Q: What does ML-r²SCAN give for trigonal Ti3V2ReSi12 [#156]?
A: The interband ε2 (1.5 eV) is 19.

Task: estimate the ML-r²SCAN result for rhombohedral In2RhSe4 [#160].
Answer: interband ε2 (1.5 eV) 7

Task: estimate the ML-r²SCAN result for orthorhombic AgTe [#44].
Answer: interband ε2 (1.5 eV) 5.2

Task: estimate the ML-r²SCAN result for tetragonal La2RhIn8 [#123].
Answer: interband ε2 (1.5 eV) 34

Task: estimate the ML-r²SCAN result for tetragonal Sr6Ga9Ru5Pt10 [#123].
Answer: interband ε2 (1.5 eV) 26

Task: estimate the ML-r²SCAN result for orthorhombic ScPdGa2 [#62].
Answer: interband ε2 (1.5 eV) 27

Q: What does ML-r²SCAN give for orthorhombic ScIrB2 [#63]?
A: The interband ε2 (1.5 eV) is 20.

Task: estimate the ML-r²SCAN result for Ba16La7ScRu24 [P1].
Answer: interband ε2 (1.5 eV) 22

Task: estimate the ML-r²SCAN result for hexagonal Co2Si [#189].
Answer: interband ε2 (1.5 eV) 31

Q: What does ML-r²SCAN+rVV10 give for monoclinic Lu6SbS5 [#12]?
A: The interband ε2 (1.5 eV) is 7.

Task: estimate the ML-r²SCAN result for tetragonal YPd2In7 [#139].
Answer: interband ε2 (1.5 eV) 32

Task: estimate the ML-r²SCAN result for orthorhombic ScNi2Ge [#63].
Answer: interband ε2 (1.5 eV) 26

Q: What does ML-r²SCAN give for orthorhombic Mg3Pd3Sn [#65]?
A: The interband ε2 (1.5 eV) is 12.

Task: estimate the ML-r²SCAN+rVV10 result for In32GeP31 [P-43m].
Answer: interband ε2 (1.5 eV) 1.2

Q: What does ML-r²SCAN give for rhombohedral Ca4Y6Mg3Cu2Ru15 [#148]?
A: The interband ε2 (1.5 eV) is 29.

Q: What does ML-r²SCAN give for rhombohedral CuTiSe2 [#160]?
A: The interband ε2 (1.5 eV) is 9.